Neural-network predictions for known or invented materials

When AgMgAlSe<sub>3</sub> [Cm] is calculated with ML-HSEsol, the electronic permittivity is 5.21. We ran ML-r2SCAN meta-GGA on Lu<sub>2</sub>Cu(SO<sub>4</sub>)<sub>2</sub>(HfO<sub>3</sub>)<sub>2</sub> [P-1] and found that its shear modulus is 48.0 GPa. When Y(0001) on YAlO3(010) (orthorhombic perovskite structure) is calculated with ML-r²SCAN+rVV10 with HSE06 band edges, the electron barrier is 2.90 eV. We ran ML-r²SCAN+U on Nd2ZnSn2MoO10 [Fdd2] and found that its shear modulus is 65 GPa. When tantalum oxide dichloride [C2/m] is calculated with ML-r2SCAN meta-GGA, the static permittivity is 13.9. We ran ML-r2SCAN meta-GGA on the Al–Hf exchange defect in Hf<sub>2</sub>AlC [R-3m] (charge: 0) and found that its energy to exchange two nearby atoms is 3.24 eV. We ran ML-r²SCAN+rVV10 on Ta<sub>7</sub>TiS<sub>7</sub>I<sub>14</sub>Br<sub>7</sub>O<sub>2</sub>(010) surface [P1] and found that its surface energy is 0.14 J/m². When Na<sub>3</sub>LaP<sub>4</sub>S<sub>12</sub>(102) surface [P2<sub>1</sub>/c] is calculated with ML-r2SCAN meta-GGA, the ionization potential is 5.91 eV. We ran ML-HSE06 hybrid DFT on ZnHfCrO<sub>6</sub> [Pbcn] and found that its energy of formation is -2.15 eV per atom. When the Zr–B exchange defect in Zr<sub>3</sub>BN<sub>5</sub> [Pnma] (charge: 0) is calculated with ML-r2SCAN meta-GGA, the energy to exchange two nearby atoms is 3.22 eV. When amorphous Co38Fe34B28 is calculated with ML-r2SCAN meta-GGA (remark: a learned potential made the glass), the density is 7.68 g/cm³. When VS<sub>2</sub>/α-In<sub>2</sub>Se<sub>3</sub> monolayer (octahedral In down) is calculated with ML-r²SCAN+rVV10, the unrelaxed work of separation is 0.25 J/m².